Estimates, from a fitted model

# ML-estimated band gap E_g [eV]; ML-estimated high-frequency dielectric constant
RbLuHgSe3 | 2.4 5.9
Pd₃Bi₆S₁₀I | 0.73 13.5
Li₄Fe₄I₆O₂₃ | 2.2 4.17
KTb₄Nb₃Mo₂O₁₈ | 2.1 4.56
CaH₁₈N₄O₁₆ | 4.6 2.25
ZnInAgSe₃ | 1.6 6.8
BaPr₂Se₄ | 2.1 7.1
CoAgAsP₃O₁₁ | 3.0 2.98